Surrogate-model predictions

[ML-predicted r²SCAN+rVV10] Pm-3m TbHg(110) on I-42d CuGaTe2(110) (remark: this method failed a lab check: work of separation): work of interfacial separation = 1.51 J m-2
[ML-predicted r²SCAN+rVV10] Fddd TiGe2(111) on R-3m PtCoO2(11-20): work of interfacial separation = 2.55 J m-2
[ML-predicted r²SCAN+rVV10] VNi3(001) grown on Ir4Si5(001): work of interfacial separation = 4.5 J m-2
[ML-predicted r²SCAN+rVV10] cobalt aluminide (110) grown on germanium(110) (remark: this method failed a lab check: work of separation): work of interfacial separation = 2.66 J m-2
[ML-predicted r²SCAN+rVV10] dimolybdenum carbide (101) grown on lead(100): work of interfacial separation = 2.28 J m-2
[ML-predicted r²SCAN+rVV10] HfIr3(111) grown on NbIr(101): work of interfacial separation = 5.89 J m-2
[ML-predicted r²SCAN+rVV10] R-3m CuCrO2(1-102) on I4mm Pb2ZrTiO6(110) [perovskite (100)]: work of interfacial separation = 1.73 J m-2
[ML-predicted r²SCAN+rVV10] ZrRh3(100) grown on lutetium(10-10): work of interfacial separation = 5.07 J m-2
[ML-predicted r²SCAN+rVV10] RbLaSe2(11-20) grown on arsenic telluride (001): work of interfacial separation = 0.44 J m-2
[ML-predicted r²SCAN+rVV10] Pm-3m Pd3Sn(111) on R-3m RbSmSe2(10-14) (remark: this method failed a lab check: work of separation): work of interfacial separation = 0.87 J m-2
[ML-predicted r²SCAN+rVV10] zinc gallium telluride (100) grown on c-BN(100): work of interfacial separation = 0.67 J m-2
[ML-predicted r²SCAN+rVV10] titanium disilicide (010) (Cmcm) grown on potassium iodide (110) (remark: this method failed a lab check: work of separation): work of interfacial separation = 0.37 J m-2